crystal  theory  remark  electron barrier [eV]
VRh3 on 3C-SiC(110)  ML-r2SCAN with HSE06 band edges  this method failed a lab check  0.75
NbGe$_2$ on top of AlN (0001)  ML-r2SCAN with HSE06 band edges  this method failed a lab check  2.59
PtZn on top of AlN (0001)  ML-r2SCAN with HSE06 band edges  this method failed a lab check  3.17
α-FeSi$_2$ on top of 4H-SiC (0001)  ML-r2SCAN with HSE06 band edges  this method failed a lab check  1.12
Co2Si on ZnO(000-1)  ML-r2SCAN with HSE06 band edges  this method failed a lab check  -0.11
ScNi2Ga on c-BN(110)  ML-r2SCAN with HSE06 band edges  this method failed a lab check  2.75
LaNi$_3$ on top of ZnTe (110)  ML-r2SCAN with HSE06 band edges  this method failed a lab check  0.66
Ni$_2$P on top of GaSb (001)  ML-r2SCAN with HSE06 band edges  this method failed a lab check  0.43
Ti3Cu4 on ZnO(000-1)  ML-r2SCAN with HSE06 band edges  this method failed a lab check  0.05
ZrCu5 on AlGaN2(0001)  ML-r2SCAN with HSE06 band edges  this method failed a lab check  1.52
RhTe on top of Ge (110)  ML-r2SCAN with HSE06 band edges  this method failed a lab check  0.62
Tb on 4H-SiC(0001)  ML-r2SCAN with HSE06 band edges  this method failed a lab check; 4f levels left out  1.13
LaC2 on Si(001)  ML-r2SCAN with HSE06 band edges  this method failed a lab check  0.23
ZrCr$_2$ on top of F-terminated diamond (001)  ML-r2SCAN with HSE06 band edges  this method failed a lab check  0.41
LaGa$_2$ on top of c-BN (001)  ML-r2SCAN with HSE06 band edges  this method failed a lab check  3.28
ScRu on top of N-terminated diamond (001)  ML-r2SCAN with HSE06 band edges  this method failed a lab check  3.54
Pd5In3 on AlGaAs2(001)  ML-r2SCAN with HSE06 band edges  this method failed a lab check  1.00
Mo3Si on 6H-SiC(000-1)  ML-r2SCAN with HSE06 band edges  this method failed a lab check  1.22
Be$_4$B on top of GaN (10-10)  ML-r2SCAN with HSE06 band edges  this method failed a lab check  0.67
Ti$_3$Pd$_5$ on top of H-terminated diamond (111)  ML-r2SCAN with HSE06 band edges  this method failed a lab check  4.55
Fe$_3$Ge on top of H-terminated diamond (110)  ML-r2SCAN with HSE06 band edges  this method failed a lab check  4.91
YAg on top of CdZnTe$_2$ (001)  ML-r2SCAN with HSE06 band edges  this method failed a lab check  0.26
V$_3$Si on top of O-terminated diamond (001)  ML-r2SCAN with HSE06 band edges  this method failed a lab check  3.11
PtSn on top of CdTe (110)  ML-r2SCAN with HSE06 band edges  this method failed a lab check  0.30
Ti$_2$N on top of InP (001)  ML-r2SCAN with HSE06 band edges  this method failed a lab check  0.35
Hf$_5$Si$_3$ on top of AlGaN$_2$ (10-10)  ML-r2SCAN with HSE06 band edges  this method failed a lab check  1.45
ScB$_2$ on top of BeTe (110)  ML-r2SCAN with HSE06 band edges  this method failed a lab check  1.48
In on top of SiGe (110)  ML-r2SCAN with HSE06 band edges  this method failed a lab check  0.88
Pt2Ge on AlGaN2(000-1)  ML-r2SCAN with HSE06 band edges  this method failed a lab check  2.27
TiSb on top of AlSb (001)  ML-r2SCAN with HSE06 band edges  this method failed a lab check  0.96
ZrIr2 on Si(111), with segregated Au  ML-r2SCAN with HSE06 band edges  this method failed a lab check  0.56
ZrRuSi on top of Cd$_2$SeTe (001)  ML-r2SCAN with HSE06 band edges  this method failed a lab check  0.05